# Learned estimates of DFT results for known or invented materials (not calculations)

The (130) surface plane of Er<sub>2</sub>Ni<sub>2</sub>Pb (Cmmm, no. 65) was studied in ML-r2SCAN meta-GGA, where its work function equals 3.66 eV.